Estimates for ideal, clean interfaces

crystal & functional & remark & result \\
\hline
TaB (111) [Cmcm]/ZnS (110) [F-43m] junction & ML-predicted r2SCAN+rVV10 & this method failed a lab check: work of separation & work of interfacial separation 1.69 J/m² \\
Na2O (111) [Fm-3m]/BaMg2P2 (0001) [P-3m1] junction & ML-predicted r2SCAN+rVV10 & - & work of interfacial separation 0.73 J/m² \\
NbGa3 (101) [I4/mmm]/CsPbF3 (110) [Pm-3m] junction & ML-predicted r2SCAN+rVV10 & this method failed a lab check: work of separation & work of interfacial separation 0.72 J/m² \\
R-3 Pd20Te7(11-20) on Fm-3m BaF2(111) & ML-predicted r2SCAN+rVV10 & this method failed a lab check: work of separation & work of interfacial separation 0.41 J/m² \\
W (110) [Pm-3n]/NbPd3 (101) [I4/mmm] junction & ML-predicted r2SCAN+rVV10 & - & work of interfacial separation 5.74 J/m² \\
Ti3SiC2 (0001) [P6_3/mmc]/Dy (10-11) [P6_3/mmc] junction & ML-predicted r2SCAN+rVV10 & - & work of interfacial separation 3.52 J/m² \\
LaRu2 (100) [Fd-3m]/ZrS2 (0001) [P-3m1] junction & ML-predicted r2SCAN+rVV10 & this method failed a lab check: work of separation & work of interfacial separation 1.69 J/m² \\
TiSe (10-10) [P6_3/mmc]/LaRh2 (100) [Fd-3m] junction & ML-predicted r2SCAN+rVV10 & - & work of interfacial separation 2.2 J/m² \\
ScSi (010) [Cmcm]/Ag2BaGeS4 (110) [I-42m] junction & ML-predicted r2SCAN+rVV10 & this method failed a lab check: work of separation & work of interfacial separation 1.39 J/m² \\
Pm-3m Ti3InN(110) on P4/mbm Hf3Ge2(110) & ML-predicted r2SCAN+rVV10 & - & work of interfacial separation 3.99 J/m² \\
WC-terminated W2C (110)/Au (111) interface & ML-predicted r2SCAN+rVV10 & this method has passed no lab check, and failed one on pairs that react & work of separation (WoS) 2.79 J/m² \\
TiAl (110) [P4/mmm]/ZrW2 (110) [Fd-3m] junction & ML-predicted r2SCAN+rVV10 & - & work of interfacial separation 4.07 J/m² \\